Rough figures, taken from calculations and perturbed at random

## wurtzite GaN (P63mc), F on N's site next to Si on Ga's site
approximate HSE06 results
transition level below conduction band (+3/+1): 0.86 eV

## hafnium dioxide (HfO<sub>2</sub>) (Pca2<sub>1</sub>, orthorhombic), interstitial titanium diffusion, polar orthorhombic, +2 charge state, unpaired electrons: 2
approximate r2SCAN results
remark: r2SCAN's barrier changed by +0.40 eV from the smaller supercell to the larger, so it may not be converged in the cell's size; If the spin changes on the way, to 0 unpaired electrons, the barrier in r2SCAN could be as low as 2.57 eV
migration barrier (along [0 0 1]): 2.73 eV

## low quartz (silicon(IV) oxide), pair made of carbon substituting for oxygen and nitrogen substituting for oxygen
approximate HSE06 results
remark: C_O–N_O(+3) may not be converged; the host may rearrange around C_O–N_O(+3)
transition level above valence band (+3/+1): 1.04 eV

## diamond cubic Si (Fd-3m), In on Si's site next to a vacancy of Si
approximate HSE06 results
transition level above valence band (+1/0): 0.55 eV

## zircon-type ZrSiO<sub>4</sub>, pair made of a vacant zirconium site and an interstitial hydrogen atom
approximate HSE06 results
remark: the host may rearrange around v_Zr–H_i(+1)
transition level below conduction band (+1/-1): 4.61 eV

## carborundum (SiC) (P6<sub>3</sub>mc, hexagonal), interstitial boron diffusion, 4H, +1 charge state
approximate r2SCAN results
migration barrier (within the (0 0 1) plane): 1.3 eV

## α-aluminium oxide, calcium substituting for aluminum
approximate HSE06 results
transition level above valence band (+2/+1): 0.38 eV

## wurtzite aluminium nitride, pair made of carbon substituting for nitrogen and scandium substituting for aluminum
approximate HSE06 results
remark: C_N–Sc_Al(+4) may not be converged
transition level below conduction band (+4/+3): 5.78 eV

## β-trisilicon tetranitride, pair made of oxygen substituting for nitrogen and a vacant nitrogen site
approximate HSE06 results
transition level above valence band (+2/0): 2.23 eV

## HfZrO4 (Pc), Au migration by the interstitial mechanism, ordered ferroelectric, charge -1
approximate r2SCAN results
remark: In r2SCAN a form with the displaced host atom further from the guest, or the host further rearranged, lies up to 0.1 eV below the lowest compact form
migration barrier (along [1 0 0]): 1.41 eV

## monoclinic zirconium oxide, pair made of tantalum substituting for zirconium and a vacant zirconium site
approximate HSE06 results
remark: v_Zr can rearrange into a lower defect
binding energy (positive if they attract) (Ta_Zr(+1) + v_Zr(-4) → Ta_Zr–v_Zr(-3)): 1.31 eV

## cubic calcium difluoride, pair made of lanthanum substituting for calcium and lanthanum substituting for calcium
approximate HSE06 results
transition level above valence band (+2/+1): 7.84 eV

## germanium-I, pair made of nitrogen at a substitutional site and a germanium vacancy
approximate HSE06 results
binding energy (positive if they attract) (N_Ge(-1) + v_Ge(-2) → N_Ge–v_Ge(-3)): 1.32 eV

## hexagonal germanium oxide, pair made of nitrogen substituting for oxygen and yttrium substituting for germanium
approximate HSE06 results
remark: N_O–Y_Ge can rearrange into a lower defect; the host may rearrange around N_O–Y_Ge(+1); the host may rearrange around N_O–Y_Ge(+2)
transition level above valence band (+2/+1): 1.54 eV

## disilicon dinitride oxide (Si<sub>2</sub>N<sub>2</sub>O) (Cmc2<sub>1</sub>, orthorhombic), pair made of aluminum substituting for silicon and antisite nitrogen on the oxygen sublattice
approximate HSE06 results
binding energy (positive if they attract) (between neutral defects): 0.25 eV

## rutile titanium(IV) oxide, pair made of aluminum substituting for titanium and a vacant oxygen site
approximate HSE06 results
remark: sensitive to the host's soft mode
transition level above valence band (+2/+1): 0.46 eV